Approximate values from a learned model for known or invented materials (not calculations).

According to ML-hybrid DFT (HSE06), Y5Si3O12N (space group P21/m) has an estimated band gap of 5.02 eV.
At the ML-hybrid DFT (HSE06) level, orthorhombic tantala (space group Cmcm) shows an estimated band gap of 4.87 eV.
At the ML-hybrid DFT (HSE06) level, tetragonal InMgCuTe3 (space group I-42d) shows an estimated band gap of 1.56 eV.
According to ML-hybrid DFT (HSE06), NaBaAsS4 (space group Ama2) has an estimated band gap of 2.92 eV.
At the ML-hybrid DFT (HSE06) level, orthorhombic Cr2CuO6 (space group Fmm2) shows an estimated band gap of 1.96 eV.
At the ML-hybrid DFT (HSE06) level, monoclinic HgUO8Te2 (space group C2/m) shows an estimated band gap of 3.75 eV.
According to ML-hybrid DFT (HSE06), CaSc6Zn4S20 (space group R3c) has an estimated band gap of 2.29 eV.
According to ML-HSE06+D3, Si2O (space group Fmmm) has an estimated band gap of 0.49 eV.
According to ML-hybrid DFT (HSE06), tetragonal Zn4Li10O9 (space group P42/nmc) has an estimated band gap of 4.26 eV.
At the ML-hybrid DFT (HSE06) level, tetragonal Hg4Te3Se (space group I-42m) shows an estimated band gap of 0.00 eV.
According to ML-hybrid DFT (HSE06), monoclinic Ti4USc6BaO21 (space group P21) has an estimated band gap of 3.92 eV.
According to ML-hybrid DFT (HSE06), La2MgGeN4 (space group Fmmm) has an estimated band gap of 1.96 eV.
At the ML-hybrid DFT (HSE06) level, rhombohedral NbBiFe2O6 (space group R3) shows an estimated band gap of 2.51 eV.
According to ML-HSEsol, monoclinic Mn2Mg2TeSe3 (space group C2) has an estimated band gap of 3.14 eV.
At the ML-hybrid DFT (HSE06) level, Tb4Ge2C (space group C2/m) (remark: 4f levels left out) shows an estimated band gap of 0.00 eV.
According to ML-hybrid DFT (HSE06), monoclinic Rb4Sb2O7 (space group C2/c) has an estimated band gap of 3.87 eV.